{"compound": "Si(001)–PtGe2 interface, with segregated W", "method": "ML-DFT-r2SCAN", "interface energy per unit area [J/m^2]": 0.80}
{"compound": "monoclinic CsLiF2", "space_group": "C2/c, No. 15", "method": "ML-DFT-r2SCAN", "conduction-band effective mass [m0]": 0.49}